MgPd2S4 in Pnnm; ML-r2SCAN with spin–orbit coupling; spin splitting of the conduction band 0.0 meV
pyrite-type zinc fluoride; ML-r2SCAN with spin–orbit coupling; spin splitting of the conduction band 0.0 meV
Tl3Sc2AsSe6 in C2/m; ML-r2SCAN with spin–orbit coupling; spin splitting of the conduction band 0.0 meV
Cs2BeH4 in P-42m; ML-r2SCAN with spin–orbit coupling; spin splitting of the conduction band 0.0 meV
ordered Mg0.5Hg0.25Cd0.25Se in I-42m; ML-r2SCAN with spin–orbit coupling; spin splitting of the conduction band 0.0 meV
CsAgScCl5 in C2/c; ML-r2SCAN with spin–orbit coupling; spin splitting of the conduction band 0.0 meV
Sr3SbN in Pnma; ML-r2SCAN with spin–orbit coupling; spin splitting of the conduction band 0.0 meV
Zr2N2S in P6_3/mmc; ML-r2SCAN with spin–orbit coupling; spin splitting of the conduction band 0.0 meV
RbCeO(VO4) in C2/c; ML-r2SCAN with spin–orbit coupling; spin splitting of the conduction band 0.0 meV
La4AlGa3Cu8O16 in P-1; ML-r2SCAN with spin–orbit coupling; spin splitting of the conduction band 0.0 meV
Ca3MgCl8 in P2_1/m; ML-r2SCAN with spin–orbit coupling; spin splitting of the conduction band 0.0 meV
La2O(SeO3)2 in P-4m2; ML-r2SCAN with spin–orbit coupling; spin splitting of the conduction band 0.0 meV
Na4TlSc3O8 in R-3m; ML-r2SCAN with spin–orbit coupling; spin splitting of the conduction band 0.0 meV
Te5H7P3OV2 in P-1; ML-r2SCAN with spin–orbit coupling; spin splitting of the conduction band 0.0 meV
Ac2Dy2YAgS8 in P-1; ML-r2SCAN with spin–orbit coupling; spin splitting of the conduction band 0.0 meV
Tm2O2(SO4) in C2/c; ML-r2SCAN with spin–orbit coupling; spin splitting of the conduction band 0.0 meV